Machine-learning estimates, not calculations

Crystal & Method & Remark & Ideal work of separation [J/m^2] \\
\hline
Ba3P4(010) [Fdd2] covered by RhTe(10-10) [P6_3/mmc] & ML-predicted r2SCAN+rVV10 & this method failed a lab check: work of separation & 0.9 \\
CuI(10-10) [P6_3mc] covered by Ti3AlC2(0001) [P6_3/mmc] & ML-predicted r2SCAN+rVV10 & this method failed a lab check: work of separation & 2.1 \\
I41/amd Sn(101) on P21/c Bi2O3(010) & ML-predicted r2SCAN+rVV10 & this method failed a lab check: work of separation & 0.6 \\
Pm-3m YbIn(110) on F-43m YNiSb(100) & ML-predicted r2SCAN+rVV10 & this method failed a lab check: work of separation & 1.9 \\
C(111) [Fd-3m] covered by CdZnTe2(100) [P-4m2] [zincblende (110)] & ML-predicted r2SCAN+rVV10 & - & 1.8 \\
K2Se(110) [Fm-3m] covered by TaP(001) [I4_1md] & ML-predicted r2SCAN+rVV10 & this method failed a lab check: work of separation & 1.2 \\
RhSi(100) [P2_13] covered by VTc(100) [Pm-3m] & ML-predicted r2SCAN+rVV10 & - & 4.3 \\
Mo(100) [Im-3m] covered by Nb3B2(110) [P4/mbm] & ML-predicted r2SCAN+rVV10 & - & 5.2 \\